tetragonal Li8N2Te (space group #109), antisite Te on the N sublattice
functional: ML-DD-RSH-CAM
remark: further charges may be stable
transition level above valence band (+1/0): 3.92 eV

monoclinic KSb (space group #14), substitutional O on the Sb site
functional: ML-r2SCAN+rVV10 with HSE06 band edges
remark: further charges may be stable
transition level above valence band (+1/0): 0.37 eV

orthorhombic Ge2SnSiP4 (space group #31), Si monovacancy
functional: ML-HSE
remark: further charges may be stable
transition level above valence band (+1/0): 0.06 eV

monoclinic Zn2V2O7 (space group #15), substitutional Ti on the Zn site
functional: ML-HSE
remark: further charges may be stable
transition level above valence band (+1/0): 3.49 eV

orthorhombic Cd4TeSe3 (space group #25), substitutional Br on the Se site
functional: ML-r2SCAN+rVV10 with HSE06 band edges
remark: further charges may be stable
transition level above valence band (+1/0): 1.26 eV

tetragonal Ca10TeSeS8 (space group #87), S interstitial
functional: ML-r2SCAN with HSE06 band edges
remark: further charges may be stable
transition level above valence band (+1/0): 0.15 eV

tetragonal BeSiN2 (space group #122), N monovacancy
functional: ML-HSE
remark: further charges may be stable
transition level above valence band (+1/0): 4.20 eV

orthorhombic MgCuP (space group #62), H interstitial defect
functional: ML-r2SCAN with HSE06 band edges
remark: further charges may be stable
transition level above valence band (+1/0): 0.40 eV

monoclinic C6H4RbNO3 (space group #14), N monovacancy
functional: ML-r2SCAN+rVV10 with HSE06 band edges
remark: further charges may be stable
transition level above valence band (+1/0): 1.20 eV

tetragonal SrCO3 (space group #140), substitutional F on the O site
functional: ML-HSE
remark: further charges may be stable
transition level above valence band (+1/0): 3.55 eV

K2AuP (space group Cmcm), O on P's site
functional: ML-DD-RSH-CAM
remark: further charges may be stable
transition level above valence band (+1/0): 1.30 eV

hexagonal K5IrS2 (space group #194), substitutional C on the S site
functional: ML-r2SCAN+rVV10 with HSE06 band edges
remark: further charges may be stable
transition level above valence band (+1/0): 0.75 eV

SrGa2O4 (space group P21/c), Si on Ga's site
functional: ML-HSE
remark: further charges may be stable
transition level above valence band (+1/0): 4.86 eV

cubic CdTe (space group #216), H interstitial defect
functional: ML-HSE
remark: further charges may be stable
transition level above valence band (+1/0): 1.32 eV

Ag8GeS6 (space group Pna21), interstitial Li
functional: ML-HSE
remark: further charges may be stable
transition level above valence band (+1/0): 1.56 eV

InAlN2 (space group I-42d), C on N's site
functional: ML-r2SCAN with HSE06 band edges
remark: further charges may be stable
transition level above valence band (+1/0): 0.64 eV